Estimates from a network trained on simulations for known or invented materials (not simulated directly).

Crystal & Space group & Functional & Result \\
\hline
ScRhAu2 & P-62m & ML-r²SCAN & vF,rms 5.14 ×10⁵ m/s \\
BaSr9P12SO43 & P-1, #2 & ML-DD-r2SCANH with spin-orbit coupling & lowest direct band-to-band transition energy minus band gap in DD-r2SCANH 0.018 eV \\
Ca2VPt9 & P4/mmm & ML-r²SCAN & density of states at the Fermi energy including spin-orbit interaction 0.80 per eV per atom \\
EuNbSi & P63/mmc, #194 & ML-r²SCAN & reflectance (λ = 633 nm) 49.4 % \\
Ca2GeY2O7 & P-421m, #113 & ML-r²SCAN & effective e33 along the optimum direction 0.43 C/m2 \\
Ba3PtCu & Pm, #6 & ML-r²SCAN & spin polarisation P(EF) 2 % \\
Mg3ZnGe5O14 & P321, #150 & ML-r²SCAN & polaron mass for electrons 0.48 m_0 \\
ZnMgCr4S8 & F-43m & ML-r2SCAN and HSE06 & k²_max (thickness-shear mode) 0.2 % \\